TiLa6As3P2 (space group No. 129) by ML-DFT (r2SCAN) → elastic constant (C33) 126 GPa
TlAgY (space group No. 189) by ML-DFT (r2SCAN) → elastic constant (C33) 91 GPa
Ca2Zn2SnSeO5 (space group Pbam) by ML-DFT (r2SCAN) → elastic constant (C33) 189 GPa
Mg5O3 (space group No. 65) by ML-DFT (r2SCAN) → elastic constant (C33) 189 GPa
Sn4Lu6Dy6SeS (space group No. 162) by ML-DFT (r2SCAN) → elastic constant (C33) 120 GPa
AlMgBa (space group No. 62) by ML-DFT (r2SCAN) → elastic constant (C33) 45 GPa
Cu3Zn2O5 (space group No. 65) by ML-DFT (r2SCAN) → elastic constant (C33) 198 GPa
BAs8P4Pd9Rh2 (space group No. 65) by ML-DFT (r2SCAN) → elastic constant (C33) 230 GPa
Co2MgLa2Ca3Ge8 (space group No. 164) by ML-DFT (r2SCAN) → elastic constant (C33) 125 GPa
LuBiS3 (space group R3c) by ML-DFT (r2SCAN) → elastic constant (C33) 82 GPa
Rb2SiTe2S (space group No. 2) by ML-r2SCAN+rVV10 → elastic constant (C33) 27 GPa
WInTa9 (space group No. 74) by ML-DFT (r2SCAN) → elastic constant (C33) 287 GPa
Si13H12P2F (space group P-1) by ML-r2SCAN+rVV10 → elastic constant (C33) 26 GPa
TlSb3F18 (space group No. 147) by ML-r2SCAN+rVV10 → elastic constant (C33) 42 GPa
CoScH3 (space group No. 15) by ML-DFT (r2SCAN) → elastic constant (C33) 206 GPa
Os8Ni16Zn3Sc9 (space group No. 187) by ML-DFT (r2SCAN) → elastic constant (C33) 288 GPa